Estimated by a model fitted to DFT

When the complex formed by a Be-for-Al substitution and a Si-for-N substitution in wurtzite AlN (P6$_{3}$mc, No. 186) is calculated with ML-estimated HSE (remark: shallow levels aren't counted), the trap level E$_{t}$ − E$_{v}$ (+1/+2) is 1.82 eV.
We ran ML-predicted HSE on the complex formed by a N interstitial and a N interstitial in cubic BAs (remark: shallow levels aren't counted) and found that its trap level E$_{t}$ − E$_{v}$ (−2/0) is 1.71 eV.
When Ge on Zr's site next to interstitial Mn in HfZrO4 (Pc) (an ordered alloy) is calculated with ML-predicted HSE (remark: shallow levels aren't counted), the trap level E$_{t}$ − E$_{v}$ (−1/0) is 4.14 eV.
We ran estimated HSE on the complex formed by a Re-for-Sc substitution and a Sb-for-Sc substitution in bixbyite Sc$_{2}$O$_{3}$ (remark: shallow levels aren't counted) and found that its trap level E$_{t}$ − E$_{v}$ (+4/+5) is 0.82 eV.
When the complex formed by Li on a lattice site and a Li interstitial in cubic diamond (C) is calculated with surrogate HSE (remark: shallow levels aren't counted), the trap level E$_{t}$ − E$_{v}$ (0/+1) is 0.72 eV.
When the complex formed by a Be-for-Ga substitution and a Fe interstitial in monoclinic Ga$_{2}$O$_{3}$ is calculated with estimated HSE (remark: shallow levels aren't counted), the trap level E$_{t}$ − E$_{v}$ (+1/+2) is 0.44 eV.
When the complex formed by an Al self-interstitial and a Cl interstitial in zinc-blende AlAs is calculated with estimated HSE (remark: shallow levels aren't counted), the trap level E$_{t}$ − E$_{v}$ (0/+2) is 1.19 eV.
We ran ML-predicted HSE on the complex formed by a Si-for-O substitution and an Y-for-Al substitution in sapphire (Al$_{2}$O$_{3}$) (remark: shallow levels aren't counted) and found that its trap level E$_{t}$ − E$_{v}$ (−2/−1) is 5.18 eV.
We ran estimated HSE on the complex formed by a Ge-for-Ga substitution and a Ga monovacancy in zinc-blende GaSb (remark: shallow levels aren't counted) and found that its trap level E$_{t}$ − E$_{v}$ (−2/−1) is 0.21 eV.
We ran ML-predicted HSE on the complex formed by a Lu-for-Hf substitution and a Ni interstitial in monoclinic HfO$_{2}$ (P2$_{1}$/c, No. 14) (remark: shallow levels aren't counted) and found that its trap level E$_{t}$ − E$_{v}$ (−1/0) is 3.55 eV.
When the complex formed by a Br-for-O substitution and a Fe interstitial in alpha-quartz SiO$_{2}$ (P3$_{2}$21, No. 154) is calculated with ML-predicted HSE (remark: shallow levels aren't counted), the trap level E$_{t}$ − E$_{v}$ (0/+1) is 5.61 eV.
We ran ML-estimated HSE on the complex formed by a Fe-for-Zr substitution and an In-for-Si substitution in zircon-type ZrSiO$_{4}$ (remark: shallow levels aren't counted) and found that its trap level E$_{t}$ − E$_{v}$ (−3/−2) is 4.85 eV.